Rough figures, taken from calculations and perturbed at random.

Next is Si0.875Sn0.125/Si0.34375Ge0.5625Sn0.09375 on Ge(001), where approximate HSE06 + SOC puts the conduction-band offset (second layer minus the first layer) at about 0.5 eV.
Method: approximate HSE06 + SOC; property: conduction-band offset (second layer minus the first layer); structure: the Si₁₋ₓGeₓ (x = 0.46875)/Si₁₋ₓGeₓ (x = 0.625) heterojunction (substrate: Si(001)); value: about 0.07 eV.
For In0.5Al0.5As0.9375Sb0.0625/InAs on AlP0.1875Sb0.8125(001), the conduction-band offset (second layer minus the first layer) expected from approximate HSE06 + SOC is -0.47 eV.
The short answer is that the approximate HSE06 + SOC conduction-band offset (second layer minus the first layer) for the InAs₁₋ₓPₓ (x = 0.5625)/Hg₀.₃₁₂₅Cd₀.₂₅Mg₀.₄₃₇₅S₀.₇₅Se₀.₂₅ heterojunction (substrate: InP(110)) (remark: this method failed a lab check: barrier for electrons) is 0.01 eV.
The predicted conduction-band offset (second layer minus the first layer) for the Ge/Si₀.₁₅₆₂₅Ge₀.₈₁₂₅Sn₀.₀₃₁₂₅ heterojunction (substrate: Ge(110)), using approximate HSE06 + SOC, is about -0.1 eV.
Evaluating the conduction-band offset (second layer minus the first layer) for the PbTiₓGe₁₋ₓO₃ (x = 0.25)/LaₓBi₁₋ₓAlO₃ (x = 0.5) heterojunction (substrate: La₀.₅Bi₀.₅AlO₃(001)) (remark: this method failed a lab check: barrier for electrons) with approximate dielectric-dependent hybrid + SOC gives about 0.85 eV.
The predicted conduction-band offset (second layer minus the first layer) for In0.25Al0.375Ga0.375As/InP on InP(001), using approximate HSE06 + SOC, is -0.46 eV.
Property: conduction-band offset (second layer minus the first layer); system: the AlAs/AlₓGa₁₋ₓAs (x = 0.3125) heterojunction (substrate: GaAs(001)); approximate HSE06 + SOC value: 0.09 eV.
Method: approximate dielectric-dependent hybrid + SOC; property: conduction-band offset (second layer minus the first layer); structure: PbHfO3/SrZr0.75Sn0.25O3 on PbHfO3(001) (remark: this method failed a lab check: barrier for electrons); value: 1.32 eV.
For the GaSb/InAs₀.₁₈₇₅P₀.₆₂₅Sb₀.₁₈₇₅ heterojunction (substrate: GaSb(001)), approximate HSE06 + SOC gives the conduction-band offset (second layer minus the first layer) as -0.60 eV.
Modelling the GaAs₁₋ₓPₓ (x = 0.8125)/AlAs₁₋ₓPₓ (x = 0.875) heterojunction (substrate: GaP(001)) with approximate HSE06 + SOC, one finds that the conduction-band offset (second layer minus the first layer) is -0.44 eV.
For Zn0.9375Cd0.0625S/Zn0.9375Mg0.0625S0.3125Se0.6875 on ZnS0.9375Te0.0625(001), the approximate HSE06 + SOC conduction-band offset (second layer minus the first layer) is -0.2 eV.
The approximate HSE06 + SOC value of the conduction-band offset (second layer minus the first layer) for the Ge/ZnₓMg₁₋ₓSe (x = 0.9375) heterojunction (substrate: Ge(110)) (remark: this method failed a lab check: barrier for electrons) is 0.12 eV.
Applied to the CdₓMg₁₋ₓSe (x = 0.625)/ZnTe heterojunction (substrate: CdS₀.₆₈₇₅Te₀.₃₁₂₅(001)), approximate HSE06 + SOC gives the conduction-band offset (second layer minus the first layer) as about 0.76 eV.
The conduction-band offset (second layer minus the first layer) that approximate HSE06 + SOC assigns to the AlₓGa₁₋ₓAs (x = 0.25)/Ge heterojunction (substrate: GaAs(110)) (remark: this method failed a lab check: barrier for electrons) is about -0.05 eV.
Method: approximate HSE06 + SOC; property: conduction-band offset (second layer minus the first layer); structure: In0.4375Ga0.5625P0.3125Sb0.6875/InP on InP(001); value: 0.05 eV.
With the approximate HSE06 + SOC functional, the conduction-band offset (second layer minus the first layer) for the InAs₁₋ₓSbₓ (x = 0.75)/InₓGa₁₋ₓSb (x = 0.6875) heterojunction (substrate: In₀.₈₁₂₅Ga₀.₁₈₇₅Sb(001)) (remark: a layer has next to no gap) works out to about -0.06 eV.
[approximate HSE06 + SOC] The conduction-band offset (second layer minus the first layer) for the CdₓMg₁₋ₓS (x = 0.75)/Zn₀.₁₈₇₅Mg₀.₈₁₂₅S₀.₆₂₅Te₀.₃₇₅ heterojunction (substrate: InP(001)) is about 0.76 eV.
